ML estimates:

ML-r²SCAN predicts that O16 Sm1 V4 Y3 (C222) has a shear modulus μ of 51 GPa. an ML model of the study of a defect (r²SCAN, against HSE06's band edges) gives interstitial H in Ca5Lu4CuO11 (C2/m) (remark: further charges may be stable) a defect formation energy at mid-gap under the most favorable growth conditions of 0.7 eV. ML-r²SCAN+rVV10 gives Cu1 Li1 Ni1 Sb2 Zn1 (P4/nmm) a heat of formation of -0.2 eV per atom. ML-r²SCAN with hybrid band edges gives amorphous Dy0.9Be0.1O1.55 on monolayer WS2 (remark: a learned potential made the glass; this method failed a lab check; 4f levels left out) an electron barrier height of 3.1 eV.